A fitted model's guesses (not first-principles results)

Task: estimate the ML-DFT-r2SCAN result for GaRuCo2 (#225).
Answer: ε′(633 nm) 0.8

Q: What does ML-DFT-r2SCAN give for Pt2TbSi2 (#139)?
A: The elastic stiffness constant C13 is 144 GPa.

Task: estimate the ML-r2SCAN+rVV10 result for HgLaSbS (#166).
Answer: lattice vibrational free energy at 50 K 20.1 meV per atom

Q: What does ML-r2SCAN+rVV10 shifted to the HSE06 gap give for MgCdH2S2Cl2 (C2/c)?
A: The estimated absorption onset relative to the band gap is 0.295 eV.